ML-DFT (r2SCAN) gives tetragonal PrGa$_3$Si$_6$Au$_3$ (I4/mmm, tetragonal) a bulk modulus K of 99 GPa.